At the ML-DFT-r2SCAN level, hexagonal BaEu₃Cu₄Ge₄ [P6̄, hexagonal] shows an interband ε2 at 1 eV of 19.9.
According to ML-DFT-r2SCAN, triclinic Co₂Cu₃P₃Se₃N₃ [P1̄, triclinic] (for T = 300 K) has a heat-capacity-weighted anharmonic linewidth-to-frequency ratio in percent of 3.43.
According to ML-DFT-HSE06, orthorhombic LaSeBr [Pnma, orthorhombic] has a predicted direct band gap of 2.60 eV.
According to ML-DFT-r2SCAN, hexagonal BiV₇O₁₉ [P6₃22, hexagonal] has a sum of infrared (IR) band intensities of 48618 km/mol.
According to ML-DFT-r2SCAN, trigonal BaCaZrMn₂Al₅ [P3̄, trigonal] has a width of the magnon spectrum of 179 meV.
According to ML-r2SCAN+rVV10, tetragonal zinc bromide (ZnBr₂) [P4₂/nmc, tetragonal] has a F_vib(298 K) of -53 meV per atom.
At the ML-DFT-r2SCAN level, tetragonal MgNiPdAu₂ [P4̄m2, tetragonal] shows a Re εr at 633 nm wavelength of -7.1.
According to ML-r2SCAN+rVV10, Fe (110)/CuAl2-type W₂B (101) (remark: this method failed a lab check) has a work of adhesion Wad (at most 2γ_metal) of 5.0 J/m^2.
According to ML-r2SCAN+rVV10, rhombohedral Nd₂BiSb [R3̄m, rhombohedral] has a formation energy E_f calculated with spin–orbit coupling (SOC) of -1.32 eV per atom.
At the ML-r2SCAN+rVV10 with HSE06 band edges level, Na on Cr's site in NaCrHfS4 [P2/m] (in the growth that favours it most) (remark: further charges may be stable) shows a formation energy (charge -1, Fermi level at VBM) of 2.80 eV.
According to ML-r2SCAN shifted to the HSE06 gap, orthorhombic RbZn₄(BO₃)₃ [Pnma, orthorhombic] has a refractive index at 589 nm for light polarized along c of 1.63.
According to ML-r2SCAN+rVV10 shifted to the HSE06 gap, C11H11F3V2O4Te [P-1] has a Δn(589 nm) of 0.38.
According to ML-DFT-r2SCAN, rhombohedral lead sesquioxide (Pb₂O₃) [R3̄, rhombohedral] has a polaron mass for holes of 2.87 m_0.
According to ML-r2SCAN and HSE06, monoclinic Ag₂LiZr₂F₁₄ [C2/m, monoclinic] has an intensity of the strongest IR band of 1341 km/mol.
According to ML-r2SCAN+U, trigonal Na₂FeO₂ [P3̄m1, trigonal] has a compressional wave velocity of 5.77 km/s.
At the ML-r2SCAN+rVV10 level, tetragonal Ca₄LaTa₂TeSe₅ [I4/mmm, tetragonal] (remark: probably metallic, and in good metals electrons carry most of the heat) shows a κL,min of 0.621 W/(m·K).